Neural-network predictions for real and hypothetical materials (not calculations).

stack of two MgGa<sub>2</sub>S<sub>4</sub> monolayers by ML-r2SCAN+rVV10 (remark: this method failed a lab check) -> separation work 0.253 J/m²
amorphous silicon-tellurium-sulfur (17 at.% Si, 55 at.% Te and 28 at.% S) by ML-r2SCAN+rVV10 (remark: a learned potential made the glass) -> density ρ 4.22 g/cm^3
Tl2ThF6 (thallium thorium fluoride) (#189), Li at the Th position by ML-DD-RSH-CAM (remark: further charges may be stable) -> charge-state transition level (-/0) referenced to the VBM 1.87 eV
BaCo<sub>2</sub>Zn<sub>3</sub> (P6/mmm, hexagonal) by ML-DFT-r2SCAN -> modulus of elasticity in shear 30.9 GPa